BaIr on a-HfSiO4; ML-r²SCAN (remark: a learned potential made the glass); unrelaxed work of separation: 1.86 J/m²
C11H9N5O6 (space group P-1), (100) surface, from the bulk band edges; ML-HSE06; ionization energy: 6.70 eV
AlAsSb (Sb fraction 0.5)–In0.5Al0.25Ga0.25As heterointerface on a (110) Ge substrate; ML-HSE06 with spin–orbit coupling (remark: this method failed a lab check); electron barrier from the first layer into the second: 0.00 eV
(CH3F)2(Cu2) (space group P21/c); ML-rev-vdW-DF2; formation energy: -0.51 eV/atom
Os3Ta on amorphous HfSiO4; ML-r²SCAN (remark: a learned potential made the glass); unrelaxed work of separation: 1.62 J/m²
amorphous SiO2/HfO2 with a mixed-oxide dipole layer (50% B, 50% Ho); ML-r²SCAN (remark: a learned potential made the glass; this method failed a lab check; the HfO2 is largely crystalline); threshold shift: -0.237 V
ordered ZnSn0.5Ge0.5P2 (space group I-4), zinc on the tin site (ZnSn), Δμ at the growth limit of lowest defect ΔHf; ML-r²SCAN with HSE06 band edges (remark: further charges may be stable); formation energy with Fermi level in mid gap: 0.34 eV
a-C41H17O8Si34 (1.880 g/cc); ML-r²SCAN+rVV10 (remark: a learned potential made the glass); Young's modulus: 103 GPa
As4HgIn4S (space group R-3), migration of the mercury interstitial, ion charge: 2, path: the easiest; ML-r²SCAN on a learned potential's paths; migration barrier: 0.52 eV
Ibam Ba2ZnAs2(110) on C2/c Ta2O5(111); ML-r²SCAN+rVV10 with HSE06 band edges; valence offset (film less substrate): 4.13 eV
a-Ge0.5Mg0.5OxNy (N/(N+O) = 0.6); ML-r²SCAN with HSE06's shift (remark: a learned potential made the glass; this method failed a lab check); predicted Tauc gap: 3.27 eV
CoGe2IrSn (space group I-4m2); ML-r²SCAN; shear modulus: 57 GPa